Throughout this document, values are a machine-learned model's estimates of what the named functional would produce, not calculations or measurements. Some random noise has been added.

If you need the work of separation (relaxed, with the impurity staying on whichever surface gives the lower energy) for the Sn(100)/YB6(111) junction incorporating chlorine at a dose of 2.6e14 cm^-2 (remark: not checked against measurements), ML-predicted r²SCAN gives 0.2 J/m2.
ML-predicted r²SCAN | Ta(110) deposited over 4.1e14 atoms/cm² of hydrogen on bixbyite-structured In2O3(110) (remark: not checked against measurements) | work of separation | 2.5 J/m2
The ML-predicted r2SCAN+rVV10 value of the film-substrate work of separation (including relaxation, with the impurity remaining on the surface where it is more stable) for Ir(111)/Ta2O5(111) with 0.38 ML of fluorine between film and substrate (remark: this method failed a lab check: a work of adhesion's change between two substrates) is 1.38 J/m2.
For reference, the ML-predicted r²SCAN work of separation (relaxed, with the impurity staying on whichever surface gives the lower energy) for the Sb(0001)/SrF2(111) boundary decorated with 5.4 atoms of silicon per square nanometre (remark: not checked against measurements) is 0.2 J/m2.
Entry for the interface between Ag(111) and IrO2(100) containing an amount of carbon equivalent to 2/3 ML (remark: not checked against measurements): ML-predicted r²SCAN relaxed separation work = 0.0 J/m2.
Here the relaxed adhesion energy (work per area to split the interface, minimized over which surface keeps the impurity) for the Sn(100)/Mo-terminated Mo2B(001) interface with 2.2e14 atoms/cm² of carbon (remark: not checked against measurements) is given by ML-predicted r²SCAN as about 2.3 J/m2.
Estimated relaxed separation work for the CuAu(101)/4H-structured SiC(10-10) interface with an amount of hydrogen equivalent to 3/4 ML (remark: this method failed its lab check) (ML-predicted r2SCAN+rVV10): about 0.4 J/m2.
